According to ML-hybrid DFT (HSE06), Sr4CeO7 (space group P21, no. 4) has an electronic permittivity of 3.54.
At the ML-r2SCAN+U and HSE06 level, KMnCl3 (space group P4/mbm, no. 127) shows an electronic permittivity of 2.92.
At the ML-DFT (r2SCAN) level, Ag2SiSe2S (space group Cmc21) shows an electronic permittivity of 7.06.
At the ML-DFT (r2SCAN) level, Zr2N2Po (space group C2/c, no. 15) shows an electronic permittivity by r2SCAN of 11.5.